Machine-learning estimates, not calculations

ML-r2SCAN+rVV10 gives tetragonal Cu₂S(101)/monoclinic Gd₃BiO₃(100) a work of interfacial separation of 1.14 J m-2.
ML-r2SCAN+rVV10 gives cubic LuRh₂(111)/face-centered cubic Pt(100) a work of interfacial separation of 4.9 J m-2.
ML-r2SCAN+rVV10 predicts that a Sr(111)/N-terminated Ti₃AlN(001) (antiperovskite type) stack (remark: this method has passed no lab check, and failed one on pairs that react) has a work of separation (WoS) of 1.27 J m-2.
ML-r2SCAN+rVV10 predicts that a Cu(111)/TiC(001) (rock salt type) stack (remark: this method has passed no lab check, and failed one on pairs that react) has a work of separation (WoS) of 2.45 J m-2.